- LaZrSi in P4/nmm, No. 129: ML-r²SCAN (remark: probably metallic, and in good metals electrons carry most of the heat) minimum lattice thermal conductivity 0.613 W/(m K)
- MgAu2In2 in P-31m, No. 162: ML-r²SCAN (remark: probably metallic, and in good metals electrons carry most of the heat) minimum lattice thermal conductivity 0.485 W/(m K)